Na2DyMoO6 (P21/c) by ML-r2SCAN+U (remark: without LO-TO splitting) -> ω$_{max}$(Γ) 840 cm-1